* I-42d CaGeN2(001)/I-4 ZnGa2S4(100): ML-r2SCAN+rVV10 with HSE06 band edges valence offset (film less substrate) 0.28 eV
* P-31m BaSb2O6(10-12)/Amm2 KNbO3(100): ML-r2SCAN+rVV10 with HSE06 band edges valence offset (film less substrate) -0.83 eV
* P4/nmm BiOF(001)/P-1 Te3SeO8(001): ML-r2SCAN+rVV10 with HSE06 band edges valence offset (film less substrate) -0.48 eV
* Pnma Sr3SiO(100)/P2_1/c TaON(100), coincidence cell 2: ML-r2SCAN+rVV10 with HSE06 band edges valence offset (film less substrate) 2.92 eV
* C2/c CaGa4O7(20-1)/R-3m Ba3V2O8(0001): ML-r2SCAN+rVV10 with HSE06 band edges valence offset (film less substrate) 0.36 eV
* P4_32_12 Y2Ge2O7(001)/R-3 Y6WO12(01-12): ML-r2SCAN+rVV10 with HSE06 band edges valence offset (film less substrate) -0.90 eV
* P63/mmc BN(0001) on I4/mmm Ba2ZnN2(101): ML-r2SCAN+rVV10 with HSE06 band edges valence offset (film less substrate) -4.13 eV
* P4_2/nmc HfO2(001)/Fmmm Cs2As3(100): ML-r2SCAN+rVV10 with HSE06 band edges valence offset (film less substrate) -4.81 eV
* Pmc21 ScAlN2(010) [wurtzite (10-10)] on I-42d CuInSe2(110): ML-r2SCAN+rVV10 with HSE06 band edges valence offset (film less substrate) -1.08 eV
* P-3m1 SnS2(0001)/P2_12_12_1 GeF2(100): ML-r2SCAN+rVV10 with HSE06 band edges valence offset (film less substrate) -0.22 eV
* P-3m1 MgCl2(0001)/Pm-3m BaSnO3(100), coincidence cell 2: ML-r2SCAN+rVV10 with HSE06 band edges valence offset (film less substrate) -2.50 eV
* Fm-3m BaF2(110)/I-42d CuGaS2(101): ML-r2SCAN+rVV10 with HSE06 band edges valence offset (film less substrate) -3.87 eV